Surrogate-model predictions

formula  theory  remark  work of separation [J/m²]
Fm-3m ZrN(100) on P6/mmm MgB2(10-10)  ML-predicted r²SCAN+rVV10  -  2.97
CdI2-type palladium ditelluride (0001)/tetragonal CuAu (001) stack  ML-predicted r²SCAN+rVV10  -  1.98
Fm-3m Na2S(110) on P63/mmc GaS(0001)  ML-predicted r²SCAN+rVV10  -  0.27
cubic ruthenium aluminide (100)/orthorhombic SrCaGe (100) stack  ML-predicted r²SCAN+rVV10  this method failed a lab check: work of separation  2.35
Fm-3m Na2S(110) on R-3 CaSnO3(10-14)  ML-predicted r²SCAN+rVV10  -  0.96
I-42d AgGaTe2(103) on F-43m GaN(110)  ML-predicted r²SCAN+rVV10  -  0.78
trigonal dititanium oxide (10-10)/α-Co<sub>2</sub>Si (001) stack  ML-predicted r²SCAN+rVV10  -  4.92
Fm-3m Cu(111) on Fm-3m NbC(100)  ML-predicted r²SCAN+rVV10  -  2.35